Estimates, from a fitted model

ML-estimated band gap [electron-volts]:
Na₂H₂S₀.₉W₀.₁O₅ (space group P2₁) = 5.8
Tl2GeS3 = 2.1
Rb0.9K0.1DyZnTe3 = 1.7
Rb3Ag9(AsS4)4 = 2.2
RbYZnSe₃ = 2.5
Ho₃Mg₀.₅Si₀.₈Sn₀.₂S₇ = 2.6
Lu₀.₇₆Pr₀.₂₄VO₄ = 3.5
TbCuAgS₃ = 1.8